Values estimated by a neural network for known or invented materials (not calculations).

## Ca2V2O7 (P-1)
ML-r²SCAN results
strongest infrared line's intensity: 1471 km/mol